## Sb2ScPd7P3 (#119)
ML-r²SCAN results
resistivity ρ at 300 K: 41 μΩ·cm

## amorphous Sb70Mg30 oxynitride with 38% N
an ML model of a learned potential results
ρ_mass: 4.8 g/cc

## ScCuOSe (P4/nmm), O vacancy
ML-r2SCAN with HSE06 band edges results
remark: further charges may be stable
(1+/0) defect level above the top of the valence band: 1.3 eV

## Sr2InSnN (#11)
ML-r2SCAN, quasi-harmonic to first order results
direction-averaged linear expansion coefficient α_L(300 K) computed with the r2SCAN functional: 13 ×10⁻⁶ K⁻¹